ML estimates (not first-principles results):

β-In0.25Ga1.75O3/β-Al1.25In0.25Ga0.5O3 heterojunction, (−201) orientation, at the in-plane lattice constant of β-Ga2O3
functional: an ML model of a dielectric-dependent hybrid+SOC
remark: this method failed a lab check
ΔEc (β-Al1.25In0.25Ga0.5O3 relative to β-In0.25Ga1.75O3): 0.80 eV

Fm-3m HoTe(100) on P41212 TeO2(100)
functional: ML-r2SCAN+rVV10 with HSE06 band edges
remark: this method failed a lab check; 4f levels left out
electron barrier height: 1.07 eV

amorphous Al0.91B0.09 alloy (2.456 g/cm3)
functional: ML-r2SCAN+rVV10
remark: a learned potential made the glass
formation energy E_f: 0.19 eV/atom

NH4VO(SbO4)·H2O [P21]
functional: ML-r2SCAN+U+rVV10
estimated E_gap: 2.35 eV

amorphous Si57Ga12S31
functional: ML-r2SCAN+D3
remark: a learned potential made the glass
estimated E_gap (excl. tail states): 1.72 eV

Bi dissolved in Cu at 700 K
functional: ML-r2SCAN meta-GGA
GB segregation free energy: -1.02 eV

KSi2As3 [C2/c], temperature: 300
functional: ML-r2SCAN meta-GGA
direction-averaged phonon thermal conductivity of the isotopically pure crystal at 300 K from the Boltzmann transport equation with r2SCAN: 1.52 W/(m K)

KTa2S4 [C2/m], (100) surface
functional: ML-RPBE
DFT-RPBE CH3 adsorption energy: 1.28 eV